ordered GaSi₁.₈Ge₁.₂C₃N [Cmc2₁, #36]
functional: ML-HSE06
predicted band gap: 2.59 eV

BiNpLiS₄ [Imma, #74]
functional: ML-HSE06
predicted band gap: 2.01 eV

NpAgBr₅ [C2/c, #15]
functional: ML-HSE06
predicted band gap: 2.30 eV

AgCd₂Na₃Sb₂As₂ [P-1, #2]
functional: ML-GW (G₀W₀@r2SCAN)
predicted band gap: 0.68 eV